Learned estimates of DFT results

With ML-r²SCAN with HSE06 band edges, we obtain for the Al_{i} defect in MgZn2Te3 in No. 43 (optimal growth conditions for forming the defect) (remark: further charges may be stable) a formation energy with Fermi level in mid gap of 2.44 eV.
With ML-r²SCAN+rVV10, we obtain for C10H8MoN14 in No. 2 a bulk modulus of 16.6 GPa.
With ML-r2SCAN meta-GGA, we obtain for the AuAl2/CdSe(000-1) interface an interface energy of 0.51 J/m².
With ML-r2SCAN meta-GGA, we obtain for Nb5Ag in No. 12 a formation energy of 0.09 eV per atom.
Calculations on Ca4IrGa12 in No. 229 with ML-r2SCAN meta-GGA yield a plasma frequency of 4.53 eV.
With ML-r²SCAN+rVV10, we obtain for non-crystalline AlSbTeSe (atomic ratio Al:Sb:Te:Se = 21:16:40:23) (remark: a learned potential made the glass) a density of 4.92 g/cm³.
With ML-r2SCAN meta-GGA, we obtain for a (40-1)-oriented surface of Ca2Ti3O8 in No. 12 (from the bulk band edges) an ionization energy of 6.86 eV.
Calculations on CuScO(AsO4) in No. 14 with ML-r²SCAN and HSE06 yield an electronic permittivity of 3.53.
Calculations on a (001)-oriented surface of Cs3Ba2US6 in No. 12 with ML-r²SCAN+rVV10 yield an ionization energy of 2.27 eV.
Calculations on Sc6ZnGaC2 in No. 225 with ML-r2SCAN meta-GGA yield a bulk modulus of 99 GPa.
Calculations on amorphous Ni63La26Sr11 oxynitride with 32% N with ML-r²SCAN+rVV10 (remark: a learned potential made the glass) yield a formation energy of -1.75 eV/atom.
With ML-r²SCAN with HSE06 band edges, we obtain for the N_{P} defect in Cs3Be4P5 in No. 98 (optimal growth conditions for forming the defect) (remark: further charges may be stable) a formation energy with Fermi level in mid gap of 2.01 eV.